Surrogate-model predictions

According to surrogate r2SCAN+rVV10, Fm-3m TbAs(100) on Cmcm VB(010) has a work of interfacial separation of 2.99 J/m².
At the surrogate r2SCAN+rVV10 level, Pm-3m LaMg(111) on Pm-3m YZn(111) shows a work of interfacial separation of 2.2 J/m².
At the surrogate r2SCAN+rVV10 level, Fm-3m Yb(110) on Fm-3m NaI(110) (remark: this method failed a lab check: work of separation) shows a work of interfacial separation of 0.45 J/m².
According to surrogate r2SCAN+rVV10, tetragonal GeO₂(100) covered by γ′-Cu₃Al(001) (remark: this method failed a lab check: work of separation) has a work of interfacial separation of 1.1 J/m².
According to surrogate r2SCAN+rVV10, cubic NaCl(100) covered by tetragonal NdOBr(001) has a work of interfacial separation of 0.3 J/m².
According to surrogate r2SCAN+rVV10, hexagonal CdS(101̄0) covered by hexagonal InGaO₃(101̄0) has a work of interfacial separation of 0.71 J/m².
At the surrogate r2SCAN+rVV10 level, tetragonal Ni₃P(110) covered by orthorhombic ZrPtGe(001) shows a work of interfacial separation of 2.81 J/m².
According to surrogate r2SCAN+rVV10, cubic CeO₂(110) covered by pyrite-type RuTe₂(110) has a work of interfacial separation of 0.84 J/m².
According to surrogate r2SCAN+rVV10, Li(110) bonded to Ti-terminated PbTiO₃(100) (remark: this method failed a lab check: a work of adhesion's change between two substrates) has a work of separation (WoS) of 1.98 J/m².
At the surrogate r2SCAN+rVV10 level, P42/mnm CrO2(101) on Fm-3m MgO(100) (remark: this method failed a lab check: work of separation) shows a work of interfacial separation of 1.06 J/m².
At the surrogate r2SCAN+rVV10 level, cubic LiCl(100) covered by cubic TiW(100) [bcc (100)] (remark: this method failed a lab check: work of separation) shows a work of interfacial separation of 0.53 J/m².
At the surrogate r2SCAN+rVV10 level, stannite Cu₂CdSnTe₄(001) covered by cubic InSb(110) shows a work of interfacial separation of 0.37 J/m².
At the surrogate r2SCAN+rVV10 level, I4/mmm In(001) on P-3m1 Ti2O(01-11) shows a work of interfacial separation of 1.95 J/m².
At the surrogate r2SCAN+rVV10 level, D022 NbGa₃(101) covered by hcp Er(101̄1) shows a work of interfacial separation of 3.15 J/m².
According to surrogate r2SCAN+rVV10, monoclinic Sr₂B₂O₅(001) covered by fcc Au(110) (remark: this method failed a lab check: work of separation) has a work of interfacial separation of 0.71 J/m².
According to surrogate r2SCAN+rVV10, CrB-type NiB(010) covered by trigonal Ni₂In₃(101̄0) has a work of interfacial separation of 2.68 J/m².
According to surrogate r2SCAN+rVV10, tetragonal BaS₃(001) covered by cubic K₂SnCl₆(100) has a work of interfacial separation of 0.29 J/m².
At the surrogate r2SCAN+rVV10 level, tetragonal Nb₃B₂(110) covered by cubic CoSi₂(111) shows a work of interfacial separation of 4.05 J/m².
According to surrogate r2SCAN+rVV10, defect chalcopyrite ZnAl₂Se₄(100) covered by CsCl-type YbIn(110) (remark: this method failed a lab check: work of separation) has a work of interfacial separation of 1.13 J/m².
At the surrogate r2SCAN+rVV10 level, Fm-3m YSe(100) on Fm-3m Mg2Sn(110) (remark: this method failed a lab check: work of separation) shows a work of interfacial separation of 0.74 J/m².
According to surrogate r2SCAN+rVV10, α-SrTa₂O₆(100) covered by cubic Ba₃SnO(110) (remark: this method failed a lab check: work of separation) has a work of interfacial separation of 1.21 J/m².
At the surrogate r2SCAN+rVV10 level, rhombohedral CaSnF₆(112̄0) covered by hexagonal AlB₂(0001) (remark: this method failed a lab check: work of separation) shows a work of interfacial separation of 1.62 J/m².
According to surrogate r2SCAN+rVV10, tetragonal Sn(110) covered by bcc Ta(100) has a work of interfacial separation of 3.22 J/m².
According to surrogate r2SCAN+rVV10, tetragonal Nb₃Si₂(100) covered by cubic LaZn(110) has a work of interfacial separation of 2.85 J/m².